Machine-learning estimates, not calculations

[ML-estimated hybrid DFT (HSE06)] sinoite (Si2N2O), complex formed by Ca incorporated on the Si sublattice and C incorporated on the N sublattice (CaSi–CN): binding energy (positive if they attract) (C_N(0) + Ca_Si(-1) → C_N–Ca_Si(-1)) = 0.75 eV
[ML-estimated hybrid DFT (HSE06)] rock-salt MgO, complex formed by a vanadium interstitial defect and Li incorporated on the Mg sublattice: binding energy (positive if they attract) (between neutral defects) = 6.07 eV
[ML-predicted hybrid DFT (HSE06)] beta-Ga2O3 [C2/m], Sn on Ga's site next to interstitial Na: binding energy (positive if they attract) (between neutral defects) = -0.27 eV
[estimated hybrid DFT (HSE06)] cubic Y2O3 [Ia-3], P on Y's site next to interstitial H: binding energy (positive if they attract) (P_Y(0) + H_i(-1) → P_Y–H_i(-1)) = 1.13 eV